Learned estimates of DFT results for known or invented materials.

With ML-r2SCAN, we obtain for triclinic LaAlBr<sub>6</sub> (P-1) (evaluated at temperature T = 300 K) a 90% thermal conductivity accumulation frequency of 108 cm-1.

With ML-r2SCAN, we obtain for rhombohedral AcAlOTe<sub>2</sub> (R-3m) (evaluated at temperature T = 300 K) a 90% thermal conductivity accumulation frequency of 136 cm-1.

Calculations on monoclinic NH<sub>4</sub>WCl<sub>6</sub> (C2/c) (evaluated at temperature T = 300 K) with ML-r2SCAN+U+rVV10 yield a 90% thermal conductivity accumulation frequency of 120 cm-1.

With ML-r2SCAN, we obtain for triclinic Cs<sub>30</sub>ThPb<sub>7</sub>O<sub>31</sub> (P-1) (evaluated at temperature T = 300 K) a 90% thermal conductivity accumulation frequency of 102 cm-1.